# Output of a DFT surrogate for possibly hypothetical materials

Calculations on a N-for-Te substitution (N_Te) in BaSc2Te4 (Pnma) with ML-r²SCAN+rVV10 with HSE06 band edges (remark: further charges may be stable) yield a (1-/0) charge transition level above the VBM of 0.01 eV.